Estimates from a network trained on simulations for materials that may not exist

CFe2Zn7 (space group P4/mnc), (111)-oriented surface
functional: ML-r2SCAN meta-GGA
work function φ: 4.4 eV

Pt3Sn (111)/BaSO4 (001) interface
functional: ML-r2SCAN+rVV10
remark: this method failed a lab check
reversible work per unit area to separate the interface into two free surfaces: 0.5 J/m2

glassy Ca–Si–O–N (25.8 at.% Ca, 20.3 at.% Si, 29.1 at.% O and 24.8 at.% N)
functional: ML-r2SCAN meta-GGA
remark: a learned potential made the glass
ε(0): 12

CsSi7P15 (space group R3m), temperature: 300
functional: ML-r2SCAN+rVV10
isotope-pure κph at T = 300 K, averaged over directions (BTE, r2SCAN): 9 W m⁻¹ K⁻¹

ordered Al0.16In0.84Sb0.96As0.04 (space group C2)
functional: ML-r2SCAN+rVV10
isotope-pure κph at T = 300 K, averaged over directions (BTE, r2SCAN): 8 W m⁻¹ K⁻¹

LiZnInF6 (space group P321)
functional: ML-r2SCAN+rVV10
effective hole mass: 7 m0

C13H9BrN2O2 (space group P21)
functional: ML-r2SCAN+rVV10
bulk modulus: 13 GPa

YOs3O9 (space group P-3c1)
functional: ML-HSE06 hybrid DFT
predicted band gap: 1.6 eV

MgSn2O5 (space group Cmcm), Al on Sn's site
functional: ML-HSE06 hybrid DFT
remark: further charges may be stable
(0/+1) defect level above the top of the valence band: 0.9 eV

MgSn(BO3)2 (space group R-3), Ba on O's site
functional: ML-HSE06 hybrid DFT
remark: further charges may be stable
(-1/0) defect level above the top of the valence band: 4.7 eV

B3SbTe3 (space group Pmm2), temperature: 300
functional: ML-r2SCAN+rVV10
isotope-pure κph at T = 300 K, averaged over directions (BTE, r2SCAN): 45 W m⁻¹ K⁻¹

CaGa4O7 (100) contacted by WN (10-10)
functional: ML-r2SCAN+rVV10 with HSE06 band edges
remark: this method failed a lab check
electron injection barrier: 1.3 eV

CaZnAs2 (space group I4/mmm)
functional: ML-PBEsol + spin-orbit coupling
resistivity ρ at 300 K: 31 μΩ cm

Pd8Hg (space group P-3m1)
functional: ML-r2SCAN meta-GGA
bulk modulus: 172 GPa

amorphous Si58Al33Sc9 oxide
functional: an ML model of a learned potential
mass per unit volume: 2.5 g cm⁻³

β-Al0.25In0.5Ga1.25O3/β-Al1.25Ga0.75O3 on β-Al1.25Ga0.75O3(−201)
functional: an ML model of a dielectric-dependent hybrid + spin-orbit coupling
remark: this method failed a lab check
electron barrier from the first layer into the second layer: 1.3 eV

Ta (111) contact to ML SnO
functional: ML-r2SCAN+rVV10 with HSE06 band edges
remark: this method failed a lab check
electron injection barrier: 1.8 eV

double perovskite strontium yttrium tantalate, Fe_Sr
functional: ML-r2SCAN with HSE06 band edges
remark: further charges may be stable
(0/+1) defect level above the top of the valence band: 2.7 eV

Sc2NbB6 (space group P6/mmm)
functional: ML-r2SCAN meta-GGA
resistivity ρ at 300 K: 9 μΩ cm

scandium(III) selenide (Sc2Se3) (space group C2/m), F_Se
functional: ML-DD-RSH-CAM
remark: further charges may be stable
(0/+1) defect level above the top of the valence band: 1.6 eV

P4/mmm CuAu(110) on Fm-3m BaTe(100)
functional: ML-r2SCAN+rVV10 with HSE06 band edges
remark: this method failed a lab check
electron injection barrier: 0.6 eV

Ta2Se contact to ML GaSe
functional: ML-r2SCAN+rVV10 with HSE06 band edges
remark: this method failed a lab check
electron injection barrier: 0.5 eV

YPt3 (100)/Ta (100) junction
functional: ML-r2SCAN+rVV10
remark: this method failed a lab check
work per unit area to separate the interface into two free surfaces: 5.7 J/m2

V2Pd3Se8 (space group Pbam)
functional: ML-r2SCAN meta-GGA
isotope-pure κph at T = 300 K, averaged over directions (BTE, r2SCAN): 7 W m⁻¹ K⁻¹